Machine-learning estimates, not calculations

P-6m2 NbN(10-10) on Pnma CaH2(011) by estimated r2SCAN+rVV10 (remark: this method failed a lab check: work of separation) -> W_sep 1.55 J m⁻²
Ce(111) on Y-ended YB2(11−21) (aluminium diboride structure) by estimated r2SCAN+rVV10 (remark: this method has passed no lab check, and failed one on pairs that react) -> W_sep 1.94 J m⁻²
F-43m InAs(110) on Pnma CaTiO3(001) by estimated r2SCAN+rVV10 -> W_sep 0.55 J m⁻²
BaWO4(101) (scheelite structure) with a Rh(001) overlayer by estimated r2SCAN+rVV10 (remark: this method failed a lab check: a work of adhesion's change between two substrates) -> W_sep 0.86 J m⁻²
cubic Cu3Au(111)/tetragonal MgH2(101) stack by estimated r2SCAN+rVV10 (remark: this method failed a lab check: work of separation) -> W_sep 1.6 J m⁻²
cubic ZrRu(110)/orthorhombic Ba2ZnAs2(010) stack by estimated r2SCAN+rVV10 (remark: this method failed a lab check: work of separation) -> W_sep 1.45 J m⁻²
cubic Co2FeGa(100)/tetragonal FePt(100) stack by estimated r2SCAN+rVV10 -> W_sep 5.87 J m⁻²
tetragonal Pt2Si(100)/cubic SrZrO3(100) stack by estimated r2SCAN+rVV10 (remark: this method failed a lab check: work of separation) -> W_sep 1.23 J m⁻²
P63/mmc Sr(0001) on Pm-3m TbZn(111) by estimated r2SCAN+rVV10 -> W_sep 1.4 J m⁻²
cubic TbHg(110)/cubic Cu3Au(111) stack by estimated r2SCAN+rVV10 -> W_sep 2.53 J m⁻²
W(110) (Im-3m)/cubic PbTe(111) stack by estimated r2SCAN+rVV10 (remark: this method failed a lab check: work of separation) -> W_sep 1.87 J m⁻²
cubic NdSe(100)/hexagonal BN(0001) stack by estimated r2SCAN+rVV10 (remark: this method failed a lab check: work of separation) -> W_sep 0.36 J m⁻²
cubic Cs(100)/orthorhombic Zn2SnO4(001) [spinel (100)] stack by estimated r2SCAN+rVV10 (remark: this method failed a lab check: work of separation) -> W_sep 0.93 J m⁻²
rhombohedral GaGeTe(0001)/orthorhombic TlI(010) stack by estimated r2SCAN+rVV10 -> W_sep 0.26 J m⁻²
cubic TaIr3(110)/monoclinic Cu2GeSe3(010) stack by estimated r2SCAN+rVV10 (remark: this method failed a lab check: work of separation) -> W_sep 3.14 J m⁻²
Pm-3m TmMg(110) on Fm-3m Mg2Sn(110) by estimated r2SCAN+rVV10 (remark: this method failed a lab check: work of separation) -> W_sep 1.69 J m⁻²